compound & space group & case & theory & remark & result \\
\hline
Mg6Ni3CdZn2Cr3Te6 & P3m1 & - & ML-r²SCAN+rVV10 & - & G-modulus 31.3 GPa \\
rutile ruthenium dioxide (100)/indium monoselenide (0001) (P6$_3$/mmc) junction & - & - & ML-r²SCAN+rVV10 & this method failed a lab check & W$_{sep}$ 0.30 J m⁻² \\
C$_{22}$H$_{30}$N$_{12}$O$_8$Zn & P-1 & - & ML-r²SCAN & - & direction-averaged phonon thermal conductivity of the isotopically pure crystal at 300 K from the Boltzmann transport equation with r2SCAN 1.37 W m-1 K-1 \\
beryllium monosulfide & F-43m & F incorporated on the S sublattice & ML-HSE06 & further charges may be stable & (+1/0) defect level above the top of the valence band 3.55 eV \\
Ga3Pt on amorphous SiO2 & - & - & ML-r²SCAN & a learned potential made the glass; this method failed a lab check & effective work function 4.16 eV \\
SrIrF$_6$ (strontium iridium fluoride) & P-1 & T/K = 300 & ML-r²SCAN & - & isotopically pure κ$_{ph}$ 1.63 W m-1 K-1 \\
intermetallic Ni$_3$CuGa & Pnma & (101) facet & ML-r²SCAN & - & E$_{surf}$ 1.97 J m⁻² \\
In0.375Ga0.625As/Al0.25Ga0.75P on In0.625Al0.375P(001) & - & - & ML-HSE06+SOC & this method failed a lab check & CBO (Al$_{0.25}$Ga$_{0.75}$P − In$_{0.375}$Ga$_{0.625}$As) 0.33 eV \\